Estimates for ideal, clean interfaces

formula  method  interface separation energy [J/m2]
tetragonal MnF2 (100)/orthorhombic SrCaSn (100) interface  ML-r2SCAN+rVV10  1.52